At the ML-r2SCAN level, LiCaAlF6 [P-31c] shows an estimated band-gap energy of 7.71 eV.

At the ML-r2SCAN level, K3Na6Np4Mo3Rh2O27 [P1] shows an effective mass of holes of 8.9 mₑ.

According to ML-r2SCAN, SrAl2SiC3 [Pnma] has a shear modulus G of 113 GPa.

According to ML-r2SCAN, Sr2NiIr [R3m] has a bulk elastic modulus of 32.3 GPa.

At the ML-r2SCAN+rVV10 level, Ca6P3N [R-3] shows a formation energy of -1.20 eV atom⁻¹.

At the ML-r2SCAN+rVV10 level, the lithium oxide (111)/tin (100) interface (remark: this method failed a lab check) shows a work of separation W_sep of 0.39 J/m².

According to ML-r2SCAN, a (100)-oriented Pt2Cu11Zn7 surface [P4/mmm] has a surface energy of 1.52 J/m².

According to ML-HSE06, Y8ThPaAs10 [P4mm] has an estimated band-gap energy of 0.00 eV.